Machine-learning estimates for possibly hypothetical materials (not first-principles results):

formula; symmetry; system; theory; remark; result
triclinic C₁₀H₂₀N₂O₂; P1̄; -; ML-r2SCAN+rVV10; -; predicted band gap 5.09 eV
NbO deposited on α-Ga₂O₃(0001); -; -; ML-r2SCAN with HSE06 band edges; this method failed a lab check; electron barrier 0.71 eV
α-chromium; -; Au in dilute solid solution; ML-r2SCAN; -; heat of solution from its element 1.01 eV
orthorhombic SnGa₃Ba₂; Fmmm; (1 1 0) surface; ML-r2SCAN; -; work function 3.17 eV
IrSn2 on GaN(000-1); -; -; ML-r2SCAN; -; interface energy 1.71 J/m²
orthorhombic La₄Na₆Sb₂S₉O₃; Amm2; (0 1 0) surface, from the bulk band edges; ML-r2SCAN+U; -; ionization potential 4.60 eV
Ca6Cd2TeSe7; Pmmm; -; ML-r2SCAN; -; formation energy -1.87 eV/atom
triclinic PtInAlMgO₆; P1̄; -; ML-BEEF-vdW; -; predicted band gap 1.81 eV